# Neural-network predictions for possibly hypothetical materials

## La2Rh5B4 [Fmmm]
ML-DFT-r2SCAN results
ρ(300 K): 44.4 μΩ-cm

## single-layer HfS₂ on a Re(101̄0) electrode
ML-r²SCAN+rVV10 with HSE06 band edges results
remark: this method failed a lab check
electron barrier height: 0.55 eV

## Cs₄FeSbO₆(015) [Amm2], from the bulk band edges
ML-DFT-HSE06 results
ionization energy: 4.03 eV

## YRh₄Sn₃ [R3̄m]
ML-DFT-r2SCAN results
E_f: -0.61 eV/atom

## NpUCr6Cu4S16 [Pmna]
ML-DFT-HSE06 results
predicted band gap: 0.49 eV

## melt-quenched amorphous Si-Y-O-N (cation ratio Si:Y = 59:41, N/(N+O) = 0.3)
ML-DFT-r2SCAN results
remark: a learned potential made the glass
predicted bandgap energy with band tails included: 3.61 eV

## Ba₂YCoO₅ [P2₁/c]
ML-r²SCAN+U results
electron effective mass m*: 37 m₀

## Fr₂CeCl₆(101̄0) [P3̄m1], from the bulk band edges
ML-r²SCAN+rVV10 results
ionization energy: 6.79 eV

## sodium iodide (NaI) [P6₃/mmc], (112̄0) slab
ML-DFT-r2SCAN results
surface energy per unit area: 0.17 J/m^2

## BiSc(BO₃)₂ [R3̄], neutral O vacancy (V(O)), μ_O at the O-rich limit
ML-DFT-r2SCAN results
E_f: 5.94 eV

## Pt(001)/graphite-type C(0001)
ML-r²SCAN+rVV10 results
remark: this method failed a lab check
work of separation (WoS): 0.61 J/m^2

## Ca₃SbAs [Cmce]
ML-HSE06 with spin-orbit coupling where it matters, over all directions results
electron effective mass m*: 0.49 m₀